# Output of a DFT surrogate for real and hypothetical materials

With ML-r²SCAN, we obtain for Li₃Y₃Zn₂P₄O₁₈ (P-1, #2) an electron band mass of 0.6 m₀.